- C15H14Cl2N2O2 [P-1]: ML-r²SCAN bulk modulus of elasticity 10 GPa
- YMgAl [Pnma]: ML-r²SCAN bulk modulus of elasticity 59 GPa
- MoWGaC [P-6m2]: ML-r²SCAN bulk modulus of elasticity 228 GPa
- Sc2Au5F21 [P2/c]: ML-r²SCAN bulk modulus of elasticity 29 GPa